Neural-network predictions for known or invented materials (not first-principles results).

A Bi self-interstitial (Bi_i) in TmBiPo3 (R3m) (optimal growth conditions for forming the defect) was studied in ML-r²SCAN+rVV10 with HSE06 band edges (remark: further charges may be stable), where its defect formation enthalpy with the Fermi energy at midgap equals 1.60 eV.

The Sc vacancy (VSc) in RbScPo2 (R-3m) was studied in ML-r²SCAN with HSE06 band edges (remark: further charges may be stable), where its (-1/0) level relative to the valence band maximum equals 0.10 eV.

Within ML-r²SCAN+rVV10, rhombohedral RbLuS2(0001) grown on orthorhombic LaYO3(001) (remark: this method failed a lab check) is found to have a work of separation per unit area of 0.31 J m⁻².

Within ML-r²SCAN+rVV10, hexagonal MoSe2(0001) grown on cubic Cu(100), lattice match 4 (remark: this method failed a lab check) is found to have a work of separation per unit area of 1.05 J m⁻².

Within ML-r²SCAN, ordered Zr0.5Ti0.5Mn (Fm-3m) is found to have a formation energy per atom of -0.01 eV per atom.

MoO2(SeO3) (C2/m) was studied in ML-r²SCAN0, where its estimated electronic band gap equals 4.49 eV.

Hg3SnO2F6 (P-3m1) was studied in ML-r²SCAN+rVV10, where its estimated electronic band gap equals 2.26 eV.

Within ML-r²SCAN, YHf8Zr4In2Rh3 (Cmmm) is found to have an estimated electronic band gap of 0.00 eV.

Ti4AgSnC2 (P-6m2) was studied in ML-r²SCAN, where its estimated electronic band gap equals 0.00 eV.

Within ML-r²SCANh, LaInO3 (Pm-3m) is found to have an estimated electronic band gap of 3.41 eV.

Within an ML model of the study of adsorption in HSE06 (starting from r²SCAN+D4's structures), a (03-1)-oriented surface of BaSn16Ge3Sb8 (P1) is found to have an energy of hydrogen adsorption with the Heyd–Scuseria–Ernzerhof (HSE06) functional of -0.29 eV.

the cubic GeTe(100)/cubic CeO2(111) interface was studied in ML-r²SCAN+rVV10 with HSE06 band edges, where its VBM of GeTe relative to CeO2 equals 2.88 eV.

Within ML-r²SCAN+rVV10, Hg2Ta2O7 (Fd-3m) is found to have a formation energy per atom of -2.20 eV per atom.

Within ML-r²SCAN+rVV10, AgSe (Cmcm) is found to have a bulk modulus of 52 GPa.

Br on the O site (BrO) in Ba3ZrSi2O9 (P21/c) was studied in ML-DD-RSH-CAM (remark: further charges may be stable), where its (-1/0) level relative to the valence band maximum equals 6.96 eV.

Within ML-r²SCAN+rVV10, a (101)-oriented surface of RbCdBr3 (Pnma) (from the bulk band edges) is found to have a valence band maximum below the vacuum level of 6.87 eV.

Within ML-r²SCAN, Ca2IrNbO6 (C2/m) is found to have an estimated electronic band gap of 1.44 eV.

Within ML-r²SCAN+rVV10, amorphous Ni92Si8 oxide (remark: a learned potential made the glass) is found to have a formation energy per atom (E_form) of -1.56 eV per atom.

Ag_i migration in AgInTe2 (I-42d) (ion charge: 1, path: the easiest) was studied in ML-r²SCAN+rVV10 on a learned potential's paths, where its diffusion energy barrier equals 0.17 eV.

Within ML-r²SCAN, Y3AgAu2 (P4/mmm) is found to have a formation energy per atom of -0.71 eV per atom.

Within ML-r²SCAN, V5Ga (Cmmm) is found to have a bulk modulus of 143 GPa.

Sr3ZrFe3Cu9 (P-6m2) was studied in ML-r²SCAN, where its bulk modulus equals 72 GPa.

Within ML-r²SCAN, Pb6La2Al4O15 (Cc) (remark: without LO-TO splitting) is found to have a highest optical phonon frequency at Γ of 827 cm-1.

The (201) surface of ScZrSe3 (C2/m) was studied in ML-RPBE, where its DFT-RPBE adsorption energy E_ads of O equals -0.53 eV.